Calculated results with some random noise added

formula & space group & system & functional & remark & result \\
\hline
wurtzite GaN & - & Ca on Ga's site next to interstitial Ga & approximate HSE06 & - & binding energy (attraction positive) for Ca_Ga(-1) + Ga_i(+1) → Ca_Ga–Ga_i(0) 0.87 eV \\
tetragonal SrTiO3 & - & single F atom replacing O and Sc occupying one Ti site on neighbouring sites & approximate HSE06 & sensitive to the host's soft mode; the perfect host can distort, which the reference lacks & stabilization energy of the pair in F_O(+1) + Sc_Ti(-1) → F_O–Sc_Ti(0) 0.27 eV \\
silicon & - & P_Si-Si_i complex & approximate HSE06 & P_Si–Si_i(+1) has rearranged away from the named sites & pair binding energy (P_Si(+1) + Si_i(0) → P_Si–Si_i(+1)) 0.43 eV \\
monoclinic HfO2 & - & Lu_Hf-N_O pair & approximate HSE06 & the host may rearrange around Lu_Hf–N_O(+4); the host may rearrange around Lu_Hf–N_O(+3) & (+4/+3) level measured from the valence band maximum 0.66 eV \\
hexagonal La2O3 & - & Na in interstitial configuration [+1] & approximate HSE06 & - & diffusion barrier (within the (0 0 1) plane) 1.47 eV \\
zinc-blende BAs & - & Si in place of one B atom beside an As atom occupying a B site & approximate HSE06 & - & ε(+2/+1) above the valence band maximum 1.6 eV \\
germanium & - & Ag on interstitial sites carrying total charge +1 & approximate r2SCAN & - & rate-limiting migration barrier (in all three dimensions) 0.24 eV \\
m-ZrO2 & - & substitutional Cl on the O sublattice beside an Al atom occupying a Zr site & approximate HSE06 & - & thermodynamic 0/-1 level above the valence band 4.81 eV \\
crystalline InGaZnO4, with Ga and Zn ordered in rows & - & extra, interstitial hydrogen atom beside a zinc vacancy & approximate HSE06 & the host may rearrange around v_Zn–H_i(+2); a lower state of v_Zn–H_i(+2) may be missing; the host may rearrange around v_Zn(+1); a lower state of v_Zn(+1) may be missing & binding energy of the +2 complex 0.88 eV \\
wurtzite ZnO & - & Na on Zn's site next to Na on Zn's site & approximate HSE06 & a level of Na_Zn may be missing & charge-neutral pair binding energy 0.53 eV \\
β-Ga2O3 & - & O interstitial beside Al at a Ga site & approximate HSE06 & the host may rearrange around Al_Ga–O_i(+2) & complex binding energy with E_F at the host's own trapped hole's level 0.52 eV \\
bixbyite Sc2O3 & - & +4 state of Zr on interstitial sites & approximate r2SCAN & - & migration enthalpy (in all three dimensions) 2.24 eV \\
Rh & - & vacancy-mediated Al_Rh (V_Rh partner), fcc & approximate r2SCAN & - & migration energy (in all three dimensions) 1.54 eV \\
zinc-blende GaAs & F-43m & substitutional C on the As site paired with one Se atom in place of a host As atom at nearest-neighbour distance & approximate HSE06 & - & Fermi-level-dependent binding energy at the conduction band's bottom 0.88 eV \\
InGaAs2 & - & +1 state of the P_As–V_As complex, ordered zinc-blende & approximate r2SCAN & - & migration enthalpy (within the (0 0 1) plane) 2.63 eV \\
HfZrO4 & Pc & La on the Zr site beside an Al atom occupying a Zr site, an ordered alloy & approximate HSE06 & the host may rearrange around Al_Zr–La_Zr(0) & fixed-charge binding energy (q = 0) 1.71 eV \\